Rough figures, taken from calculations and perturbed at random

cubic GaAs, nearest-neighbor pair of the Ga vacancy and In in place of one Ga atom; approximate HSE06 (remark: In_Ga–v_Ga can rearrange into a lower defect); transition level above valence band (0/-1): 0.44 eV
4H-SiC, Al_Si substitution paired with interstitial F; approximate HSE06; thermodynamic charge transition level (0/-2) from the valence band: 1.25 eV
monoclinic ZrO2 in P21/c, Ge on Zr's site next to Nb on Zr's site; approximate HSE06; energy of the +2/+1 transition above the valence band top: 0.41 eV
θ-Al2O3 in C2/m, nearest-neighbor pair of a V_Al vacancy and substitutional Mg on the Al sublattice; approximate HSE06 (remark: Mg_Al–v_Al can rearrange into a lower defect); charge-conserving binding energy for Mg_Al(-1) + v_Al(-1) → Mg_Al–v_Al(-2): -0.53 eV
wurtzite GaN, complex of cadmium at a gallium site and silicon in place of one gallium atom; approximate HSE06; binding energy of the complex formed via Cd_Ga(-1) + Si_Ga(+1) → Cd_Ga–Si_Ga(0): 0.51 eV
polar orthorhombic HfO2, +2 state of W atom at an interstitial site; approximate HSE06; hopping barrier for long-range diffusion (along [1 0 0]): 3.46 eV
alpha-quartz SiO2 in P3221, B substituting for Si as a nearest neighbour of the H interstitial; approximate HSE06 (remark: B_Si–H_i(-2) is lower with its parts further apart; the host may rearrange around B_Si–H_i(-2)); reaction energy gain for B_Si(-1) + H_i(-1) → B_Si–H_i(-2): -0.97 eV
hexagonal La2O3, single La vacancy adjacent to the H interstitial; approximate HSE06; -2/-4 transition level relative to the CBM (downward): 1.09 eV
CdTe in F-43m, vacancy-mediated Si diffusion, zinc-blende, on Cd's site, paired with a vacancy of Cd, charge 0; approximate r2SCAN; migration barrier (in all three dimensions): 2.13 eV
β-Ga2O3 in C2/m, Hf on Ga's site next to S on O's site; approximate HSE06 (remark: Hf_Ga–S_O(+5) may not be converged; the host may rearrange around Hf_Ga–S_O(+5)); ε(+5/+3) above the valence band maximum: 1.4 eV
wurtzite BeO, vacancy of Be next to a vacancy of Be; approximate HSE06 (remark: v_Be–v_Be(-4) may not be converged; v_Be–v_Be can rearrange into a lower defect); binding energy for v_Be(-2) + v_Be(-2) → v_Be–v_Be(-4): -2.34 eV
alpha-SnO in P4/nmm, N on O's site next to a vacancy of Sn; approximate HSE06; binding energy in the neutral charge state: -0.63 eV
crystalline InGaZnO4, with Ga and Zn ordered in rows, nearest-neighbor pair of Mg in place of one Zn atom and Ga at a Zn site; approximate HSE06; charge-conserving binding energy for Ga_Zn(+1) + Mg_Zn(0) → Ga_Zn–Mg_Zn(+1): -0.05 eV
wurtzite AlN, vacancy on the Al site paired with a V_N vacancy; approximate HSE06 (remark: at or just beyond a band edge in HSE06); transition level below conduction band (-2/-3): -0.05 eV
Hf0.5Zr0.5O2 in hafnia's polar orthorhombic form, with Hf and Zr in alternate (001) planes, Ga-on-Hf substitution with a single W atom replacing Hf as its nearest neighbour; approximate HSE06 (remark: a level of Ga_Hf–W_Hf may be missing); complex binding energy, Ga_Hf(-1) + W_Hf(0) → Ga_Hf–W_Hf(-1): 0 eV
rutile GeO2 in P42/mnm, substitutional Al on the Ge sublattice next to interstitial H; approximate HSE06; binding energy (positive if they attract) (between neutral defects): 3.92 eV
rutile SnO2, zinc substituting for tin paired with zinc replacing a tin atom; approximate HSE06 (remark: the host may rearrange around Zn_Sn–Zn_Sn(0); the host may rearrange around Zn_Sn–Zn_Sn(-1)); E(0/-1) − E_VBM: 0.67 eV
C, interstitial Fe atom in charge state +1, diamond-cubic, unpaired electrons: 1; approximate HSE06; migration barrier (in all three dimensions): 1.46 eV
β-Si3N4, Ge on the Si sublattice adjacent to Hf occupying one Si site; approximate HSE06; binding energy (positive if they attract) (Fermi level at the valence band's top): 0.15 eV
Ti, Ni substituting Ti and migrating via a Ti vacancy, hcp; approximate r2SCAN; migration barrier (within the (0 0 1) plane): 0.62 eV
cubic BAs, first-neighbour pair formed by As substituting for B and a single Si atom replacing B; approximate HSE06; neutral binding energy: -0.25 eV
c-In2O3, C_O substitution paired with a Ge_In substitution; approximate HSE06 (remark: the host may rearrange around C_O–Ge_In(+7); C_O–Ge_In(+7) may not be converged; the host may rearrange around C_O–Ge_In(+5); C_O–Ge_In(+5) may not be converged); transition level above valence band (+7/+5): -0.01 eV
bixbyite Y2O3, Ca replacing an Y atom next to a vacant Y site; approximate HSE06 (remark: the host may rearrange around Ca_Y–v_Y(-1)); energy gain upon Ca_Y(-1) + v_Y(0) → Ca_Y–v_Y(-1): 0.44 eV
zinc-blende ZnSe, nearest-neighbor pair of Li at a Zn site and In on the Zn site; approximate HSE06; pair binding energy at total charge 0: 0.13 eV